Surrogate-model predictions

We ran surrogate HSE06 hybrid DFT on interstitial Fe next to a Ba-on-Zn substitution (Fe_i–Ba_Zn) in ZnSe and found that its pairing energy (Ba_Zn^0 + Fe_i^0 -> (Ba_Zn-Fe_i)^0, > 0 is attractive) is 0.11 eV.
We ran ML-predicted HSE06 hybrid DFT on substitutional Pt next to substitutional Be (Pt_Si–Be_Si) in Si (remark: shallow levels aren't counted) and found that its E_c − ε(0/-1) is 0.39 eV.
When a N-on-O substitution next to an As-on-O substitution (N_O–As_O) in monoclinic ordered Hf0.5Zr0.5O2 [Pc, monoclinic] (ordered alloy) is calculated with ML-estimated HSE06 hybrid DFT (remark: shallow levels aren't counted), the E_c − ε(0/-2) is 2.44 eV.
When K on Si's site next to interstitial Na in beta-Si3N4 [P63/m] is calculated with ML-predicted HSE06 hybrid DFT, the pairing energy (K_Si^0 + Na_i^+1 -> (K_Si-Na_i)^+1, > 0 is attractive) is 0.9 eV.
We ran ML-predicted HSE06 hybrid DFT on a C interstitial next to a Cl-on-Si substitution (C_i–Cl_Si) in 4H-SiC and found that its pairing energy (Cl_Si^0 + C_i^0 -> (Cl_Si-C_i)^0, > 0 is attractive) is 4.19 eV.
We ran surrogate HSE06 hybrid DFT on a S-on-O substitution next to a Ga-on-Al substitution (S_O–Ga_Al) in alpha-Al2O3 and found that its pairing energy (Ga_Al^-2 + S_O^0 -> (Ga_Al-S_O)^-2, > 0 is attractive) is 0.79 eV.
When interstitial Cu next to interstitial O in hexagonal La2O3 [P-3m1] is calculated with ML-HSE06 hybrid DFT, the pairing energy (Cu_i^-1 + O_i^-2 -> (Cu_i-O_i)^-3, > 0 is attractive) is 0.29 eV.
We ran surrogate r2SCAN meta-GGA on S diffusing interstitially in CdTe (doubly positive) and found that its migration barrier is 0.64 eV.
We ran estimated HSE06 hybrid DFT on a Sn-on-Mo substitution next to a P-on-S substitution (Sn_Mo–P_S) in molybdenite (MoS2) [P63/mmc, hexagonal] and found that its pairing energy (neutral pair from neutral constituents, > 0 is attractive) is 0.31 eV.
We ran estimated HSE06 hybrid DFT on interstitial Na next to a Ge-on-Al substitution (Na_i–Ge_Al) in rhombohedral LaAlO3 and found that its pairing energy (Ge_Al^+1 + Na_i^+1 -> (Ge_Al-Na_i)^+2, > 0 is attractive) is -0.07 eV.
We ran ML-estimated HSE06 hybrid DFT on Br on N's site next to Cl on N's site in BN [F-43m] and found that its pairing energy (neutral pair from neutral constituents, > 0 is attractive) is 0.68 eV.
We ran ML-estimated HSE06 hybrid DFT on interstitial Na next to interstitial Fe (Na_i–Fe_i) in baddeleyite (ZrO2) and found that its pairing energy (Fe_i^0 + Na_i^+1 -> (Fe_i-Na_i)^+1, > 0 is attractive) is 0.21 eV.
We ran surrogate HSE06 hybrid DFT on interstitial Cu next to a Se-on-O substitution (Cu_i–Se_O) in alpha-quartz SiO2 (remark: shallow levels aren't counted) and found that its ε(+2/+1) − E_v is 1.22 eV.
When an O interstitial next to a vacant Zn site (O_i–Va_Zn) in ZnO is calculated with ML-predicted HSE06 hybrid DFT, the pairing energy (Va_Zn^-1 + O_i^0 -> (Va_Zn-O_i)^-1, > 0 is attractive) is 1.46 eV.
When a Mo-on-In substitution next to a Fe-on-In substitution (Mo_In–Fe_In) in bixbyite In2O3 is calculated with estimated HSE06 hybrid DFT (remark: shallow levels aren't counted), the ε(+2/+1) − E_v is 2.2 eV.
When Ag on Zn's site next to Al on In's site in InGaZnO4 [P2/m] (an ordered alloy) is calculated with estimated HSE06 hybrid DFT, the pairing energy (Ag_Zn^+1 + Al_In^0 -> (Ag_Zn-Al_In)^+1, > 0 is attractive) is 0.24 eV.